Surrogate-model predictions

formula	theory	remark	result
NiMnSb (110) on TlBr (110)	ML-estimated r²SCAN+rVV10	this method failed a lab check: work of separation	work of separation per unit area 0.94 J m-2
NbRuSb (110) on cubic CdS (110)	ML-estimated r²SCAN+rVV10	-	work of separation per unit area 1.82 J m-2
NbP (103) on Nb (111)	ML-estimated r²SCAN+rVV10	-	work of separation per unit area 3.72 J m-2
P63/mmc Mo2GaC(10-12) on P63/mmc TaS2(0001)	ML-estimated r²SCAN+rVV10	-	work of separation per unit area 1.67 J m-2
P6/mmm LaCu2(10-11) on Pm-3m SrMg(111)	ML-estimated r²SCAN+rVV10	-	work of separation per unit area 1.68 J m-2
FeCo (110) on LaZn5 (10-10)	ML-estimated r²SCAN+rVV10	-	work of separation per unit area 3.29 J m-2
orthorhombic SrZrO3 (010) on RuSe2 (100)	ML-estimated r²SCAN+rVV10	-	work of separation per unit area 0.77 J m-2
Ce(111) on HfN(001) (rock salt structure)	ML-estimated r²SCAN+rVV10	this method has passed no lab check, and failed one on pairs that react	interface separation energy 2.63 J m-2